All results below come from a machine-learned surrogate that estimates what the named method would give; none is a calculation or measurement. Some random noise has been added.

For the film-substrate work of separation (including relaxation, with the impurity remaining on the surface where it is more stable) for Os(0001)/MnP-type NiGe(111) with Ti at an areal density of 13.1 nm^-2 between film and substrate (remark: this method has passed no lab check, and failed one on pairs that react), the surrogate r2SCAN+rVV10 value is about 4.3 J/m².
The short answer is that the surrogate r2SCAN best-site segregation energy for an interface between PtIn2 and Ge(001) containing a single Mo interstitial (remark: an idealized interface) is -2.7 eV.
Surrogate r2SCAN predicts the segregation energy (minimum dopant energy over interface sites minus its energy within the semiconductor) for F at an interstitial site at the interface of Ni3Sn4 on Ge(110) (remark: an idealized interface) to be -0.5 eV.
Surrogate r2SCAN puts the segregation energy (dopant energy at the best interface site minus that inside the semiconductor) for one C atom in place of a host Si atom at the interface between amorphous Ga2O3 and Si(001) (remark: an idealized interface; a learned potential made the glass) at -1.39 eV.
The table lists the surrogate r2SCAN relaxed separation energy per unit area for Nb(110)/B-ended Ta2B(001) (CuAl2 structure) with C at a dose of 1.3e15 cm^-2 between film and substrate (remark: not checked against measurements) as about 3.3 J/m2.
The surrogate r2SCAN value of the segregation energy (minimum dopant energy over interface sites minus its energy within the semiconductor) for the N-on-Si substitution at the buried interface of Nb3Ge-covered Si(001) (remark: an idealized interface) is -2.9 eV.
The short answer is that the surrogate HSE06 defect-pair binding energy for Cr substituting for Ti with one W atom in an interstitial position as its nearest neighbour in TiO2 (I41/amd) (remark: all defects neutral) is 3.6 eV.
Checked the surrogate r2SCAN interface segregation energy for an interface between Y3Ge5 (AlB2 type with ordered vacancies) and Si(111) containing interstitial Ta (remark: an idealized interface) and got about 0.2 eV.
For B on the Zr sublattice in the first coordination shell of substitutional vanadium on the Zr site in zircon, ZrSiO4, the surrogate HSE06 binding energy (energy released when two neutral defects form a neutral pair) is about 4.65 eV.
[surrogate r2SCAN+rVV10] The impurity-modified work of separation for the interface between Cu(111) and MgB2(10-11) (aluminium diboride structure) containing B at a coverage of 0.42 ML (remark: this method has passed no lab check, and failed one on pairs that react) is 2.71 J/m².
The surrogate HSE06 result for the pair dissociation energy (energy needed to split the neutral pair into isolated neutral defects) of Sb at a site normally held by O adjacent to an extra C atom between lattice sites in hexagonal La2O3 is 1.6 eV.
For the 1NN complex of Pd occupying one Zn site with Ru at an interstitial site in zinc-blende ZnTe (remark: all defects neutral), we find the surrogate HSE06 pairwise binding energy to be about 1.4 eV.
Q: What is the surrogate HSE06 neutral-pair binding energy for a complex of Na at an interstitial site and a single Cl atom replacing Si at nearest-neighbour separation in silicon? A: 1.80 eV.
At the surrogate r2SCAN level, the work of adhesion (energy per area to part the interface into relaxed surfaces, leaving the impurity where the energy is lower) for the Bi(0001)/Mo-ended cubic perovskite-type SrMoO3(001) interface with Cl at an areal density of 6.4 nm^-2 (remark: not checked against measurements) is 0.3 J/m2.
